Approximate values from a learned model for known or invented materials

Within ML-r²SCAN+rVV10, potassium tetrachloroaurate(III) in P2_1/c is found to have a mean electron effective mass of 2.04 electron masses.